Throughout this document, values are a machine-learned model's estimates of what the named functional would produce, not calculations or measurements. Some random noise has been added.

We consider Cu(111) on Al-ended Nb2AlC(0001) (211 MAX structure) with an amount of B equivalent to 2/3 ML between them (remark: not checked against measurements), for which the ML-predicted r2SCAN relaxed interfacial work of separation is 2.18 J/m2.
In the ML-predicted HSE06 description of the nearest-neighbour pair of Ta substituting for Si and B at an interstitial site in SiGe, the pair stabilization energy (energy saved by combining two neutral defects into a neutral complex) is about 2.0 eV.
Q: What is the ML-predicted HSE06 pair binding energy (energy of the isolated neutral defects minus that of the neutral pair) for substitutional Pd on the Si site paired with one Cr atom in place of a host Si atom at nearest-neighbour distance in Si (Fd-3m)? A: about 1.1 eV.
At the ML-predicted r2SCAN level, the relaxed work of separation (cost per unit area of detaching the film, with the impurity on the more favourable face) for the Au(001)/lithium metasilicate-type Li2SiO3(100) interface with H impurities at 1.0e15 cm⁻² (remark: not checked against measurements) is about 0.1 J/m².
The ML-predicted r2SCAN functional places the work of adhesion (energy per area to part the interface into relaxed surfaces, leaving the impurity where the energy is lower) for a film of Ru(0001) on PdCoO2(01-12) (delafossite structure) with Cl impurities at 7.3e14 cm⁻² at the interface (remark: not checked against measurements) at about 0.2 J/m2.
Our ML-predicted r2SCAN estimate of the segregation energy (dopant energy at the best interface site minus that inside the semiconductor) for the Mn interstitial at the plane of contact between LaZn and Si(001) (remark: an idealized interface) is -1.6 eV.
The ML-predicted HSE06 pairwise binding energy for substitutional Pd on the La site and Li substituting for La on neighbouring sites in hexagonal La2O3 (remark: all defects neutral) is 0.0 eV.
Q: What is the ML-predicted HSE06 overall cluster binding energy (all species neutral, positive when more stable than the fully separated parts) for a vacant site bordered by two Sn and one Bi in substitutional positions in germanium? A: about 2.9 eV.
